Gd8Mg4Zr2O3 in P1 / ML-DFT-r2SCAN / elastic constant (C13): 36 GPa
Ru3Nb5O16 in Cmm2 / ML-DFT-r2SCAN / elastic constant (C13): 166 GPa
Fe8Si3SnC2 in Pm / ML-DFT-r2SCAN / elastic constant (C13): 94 GPa
BaMnCo2Si2 in F222 / ML-DFT-r2SCAN / elastic constant (C13): 44 GPa
Sr3Rh in Pnma / ML-DFT-r2SCAN / elastic constant (C13): 16 GPa
Zr2MgZn2 in P4/mbm / ML-DFT-r2SCAN / elastic constant (C13): 84 GPa
Sc8CuSn2Pd4Rh in R-3m / ML-DFT-r2SCAN / elastic constant (C13): 76 GPa
Ru2AgZn9 in P4/mmm / ML-DFT-r2SCAN / elastic constant (C13): 113 GPa
W3MoSe2S6 in P-6m2 / ML-r2SCAN+rVV10 / elastic constant (C13): 11 GPa
Zr2As2In in P4/mbm / ML-DFT-r2SCAN / elastic constant (C13): 70 GPa
Mg12Ta4TiAg9Ru5 in P4/mmm / ML-DFT-r2SCAN / elastic constant (C13): 73 GPa
Eu2MgZn3Ga4 in P-4m2 / ML-DFT-r2SCAN / elastic constant (C13): 46 GPa
Rb3DySb2S8 in C2/c / ML-r2SCAN+rVV10 / elastic constant (C13): 13 GPa
PdHf2S6 in P-1 / ML-r2SCAN+rVV10 / elastic constant (C13): 20 GPa
Ba5Hf14Si3C7 in I-4 / ML-DFT-r2SCAN / elastic constant (C13): 36 GPa
Y3ScMnAlSi2B2 in R3m / ML-DFT-r2SCAN / elastic constant (C13): 45 GPa